compound  space group  method  heat of formation [eV atom⁻¹]
trigonal K-Hg-Sn compound K2Hg6Sn  P-3m1  ML-r2SCAN+rVV10  -0.2